Compound & Functional & Remark & Effective metal work function [eV] \\
\hline
crystalline HfWC$_2$/a-HfSiO$_4$, with 2 interfacial O atoms per nm² & ML-DFT-r2SCAN & a learned potential made the glass; this method failed a lab check & 5.01 \\